# Machine-learning estimates for real and hypothetical materials (not simulated directly)

ML-DFT-r2SCAN run on body-centered cubic Ti, isolated Sn solute atom finished: heat of solution from its element = -1.28 eV